Calculated results with some random noise added

| Crystal | Symmetry | Case | Theory | Remark | Result |
|---|---|---|---|---|---|
| θ-Al2O3 | C2/m | 1NN complex of the N-on-O substitution with N occupying one O site | approximate HSE06 | - | binding energy (positive if they attract) (Fermi level at the conduction band's bottom) -0.44 eV |
| diamond cubic Si | - | Pt substituting for Si in the first coordination shell of interstitial F | approximate HSE06 | - | energy released by the reaction Pt_Si(-1) + F_i(+1) → Pt_Si–F_i(0) 1.1 eV |
| monoclinic ZrO2 | P21/c | nearest-neighbour pair of one Ta atom in place of a host Zr atom and one Al atom in place of a host Zr atom | approximate HSE06 | at or just beyond a band edge in HSE06 | location of ε(-1/-2) above the valence band edge 5.57 eV |
| monoclinic HfO2 | P21/c | N on O's site next to interstitial Cu | approximate HSE06 | the host may rearrange around N_O–Cu_i(+6); N_O–Cu_i(+6) may not be converged; N_O–Cu_i(+5) may not be converged | charge transition level (+6/+5) below the conduction band minimum 4.77 eV |
| β-Ga2O3 | - | nearest-neighbour configuration of Be on the Ga sublattice and substitutional N on the O site | approximate HSE06 | the host may rearrange around Be_Ga–N_O(+3) | energy lowering upon pairing, Be_Ga(0) + N_O(+3) → Be_Ga–N_O(+3) 2.49 eV |
| 4H-SiC | - | single Cl atom replacing C and an interstitial C atom side by side | approximate HSE06 | Cl_C–C_i(0) has rearranged away from the named sites | defect-pair binding energy for Cl_C(0) + C_i(0) → Cl_C–C_i(0) 3.96 eV |
| GaN | P63mc | migration of interstitial ruthenium, wurtzite, charge +2 | approximate r2SCAN | At the highest saddle the closed shell isn't the lowest electronic state; If the spin changes on the way, to 2 unpaired electrons, the barrier in r2SCAN could be as low as 2.25 eV; If the spin changes on the way, to 2 unpaired electrons, the barrier in HSE06 could be as low as 2.46 eV | long-range migration barrier (within the (0 0 1) plane) 2.91 eV |
| α-quartz SiO2 | - | substitutional Ga on the Si site with Sn occupying one Si site as its nearest neighbour | approximate HSE06 | - | ε(0/-1) above the valence band maximum 1.36 eV |
| Si2N2O | Cmc21 | N on O's site next to O on N's site | approximate HSE06 | - | binding energy for N_O(-1) + O_N(-1) → N_O–O_N(-2) 0.12 eV |
| AlN | - | substitutional Ge on the Al sublattice diffusing with a Al vacancy [-2], wurtzite | approximate HSE06 | - | activation energy for migration (within the (0 0 1) plane) 2.67 eV |
| Y2O3 | - | interstitially diffusing Ga, q = +1, bixbyite | approximate HSE06 | - | migration barrier (in all three dimensions) 0.62 eV |
| bixbyite In2O3 | - | titanium on the indium site next to a vacancy on the oxygen site | approximate HSE06 | - | binding energy for Ti_In(+1) + v_O(+2) → Ti_In–v_O(+3) -0.05 eV |
| HfZrO4 | Pc | nearest-neighbor pair of substitutional Sr on the Hf sublattice and substitutional Mg on the Hf sublattice, an ordered alloy | approximate HSE06 | the host may rearrange around Mg_Hf–Sr_Hf(-2) | -2/-4 level, VBM-referenced 1.91 eV |